Learned estimates of DFT results (not first-principles results)

Compound; Space group; Case; Method; Remark; Result
(110)-oriented monoclinic NaHg₂Sr₄AlO₈ surface; P2/m, No. 10; -; ML-r²SCAN+U; -; ionization potential 4.61 eV
amorphous As70Y30 oxide; -; -; ML-DFT (r2SCAN); a learned potential made the glass; estimated energy gap including band tails 3.60 eV
Fm-3m Ag(100) on F-43m BeSe(111)A; -; -; ML-r²SCAN+rVV10 with HSE06 band edges; this method failed a lab check; φBn 1.72 eV
(111)-oriented tetragonal Pt₅AgP surface; P4/mmm, No. 123; -; ML-DFT (r2SCAN); -; energy of carbon adsorption with the regularized-restored SCAN (r²SCAN) functional 1.68 eV
MnRe7H16N16; R3m; -; ML-r²SCAN+rVV10; -; E_form -0.23 eV per atom
cubic TmTl (110) grown on cubic CuS₂ (100); -; -; ML-r²SCAN+rVV10; this method failed a lab check; ideal work of separation 3.21 J/m^2
InMoO4; P2/c; -; ML-DFT (r2SCAN); without LO-TO splitting; highest Γ-point phonon frequency 802 cm⁻¹
amorphous Si84Mg16 oxynitride with 33% N; -; -; ML-DFT (r2SCAN); a learned potential made the glass; E_form -2.21 eV per atom
a-Si₂₀.₂Al₁₂.₄Y₇B₁.₆O₃₂.₃N₂₆.₄; -; -; ML-r²SCAN with HSE06's shift; "a learned potential made the glass; this method failed a lab check"; estimated Tauc gap 4.75 eV
orthorhombic ZrSi; Pnma, No. 62; neutral Zr vacancy (V_Zr), Zr-rich; ML-DFT (r2SCAN); -; energy of formation 4.09 eV
triclinic In₆Ga₄Ge₅Te₂₀; P1, No. 1; Te vacancy (V_Te); ML-DD-RSH-CAM; further charges may be stable; (0/-) defect level above the top of the valence band 1.09 eV
amorphous Ga14Ge5Se39Te42; -; -; ML-DFT (r2SCAN); a learned potential made the glass; static k value 21.1